Formula; Method; Remark; Formation energy [eV/atom]
amorphous Hf58Ta36Al6; ML-r2SCAN; a learned potential made the glass; 0.1